Within ML-r²SCAN+U shifted to the HSE06 gap, IrNiLaO<sub>6</sub> (P312, trigonal) is found to have a Δn(589 nm) of 0.62. Within ML-r²SCAN+rVV10 shifted to the HSE06 gap, YHBr<sub>2</sub> (P6<sub>3</sub>/mmc, hexagonal) is found to have a Δn(589 nm) of 0.077. Within ML-r²SCAN+rVV10 shifted to the HSE06 gap, C<sub>10</sub>H<sub>12</sub>MnN<sub>2</sub>O<sub>6</sub> (C2/c, monoclinic) is found to have a Δn(589 nm) of 0.187. Within ML-r²SCAN shifted to the HSE06 gap, ZrLiRbF<sub>6</sub> (P-31c, trigonal) is found to have a Δn(589 nm) of 0.0095.